A fitted model's guesses for known or invented materials (not simulated directly)

When the (100) facet of CdAu<sub>2</sub>GeS<sub>4</sub> (Pna2<sub>1</sub>, no. 33) is calculated with ML-RPBE, the ΔE_S (RPBE) is 0.84 eV.

When Al-terminated Ti<sub>3</sub>AlC<sub>2</sub> (0001) (312 MAX structure) covered by Re (0001) is calculated with ML-r²SCAN+rVV10 (remark: this method failed a lab check), the interfacial cleavage energy is 4.22 J/m^2.